Surrogate-model predictions

Task: estimate the estimated r2SCAN result for migration of interstitial nickel in YF3 in Pnma (orthorhombic, charge +3).
Answer: activation energy for migration 2.07 eV

Q: What does ML-predicted r2SCAN give for tantalum hopping via vacancies in Al2O3 in R-3c (corundum, on Al's site, paired with a vacancy of Al, charge -1)?
A: The long-range migration barrier is 2.74 eV.

Q: What does ML-predicted r2SCAN give for Zr(i) with charge 0 in SiO2 in P3221 (α-quartz)?
A: The migration barrier is 0.76 eV.

Task: estimate the ML-HSE06 result for Br substituting O and migrating via a O vacancy, q = -1 in HfO2 (monoclinic).
Answer: long-range migration barrier 3.51 eV